Machine-learning estimates, not calculations

According to estimated HSE06, the Cu_Hf substitutional defect directly beside the Li interstitial in monoclinic HfO2 (remark: shallow levels aren't counted) has a transition level above valence band (+2/+1) of 0.15 eV.
At the surrogate HSE06 level, the C_O-Fe_i pair in quartz (SiO2) [P3221] (remark: shallow levels aren't counted) shows a +2/+1 charge-state transition energy above the VBM of 1.28 eV.
According to surrogate HSE06, the Ge_C-Pt_C pair in 4H-SiC (remark: shallow levels aren't counted) has a location of ε(0/-1) above the valence band edge of 2.33 eV.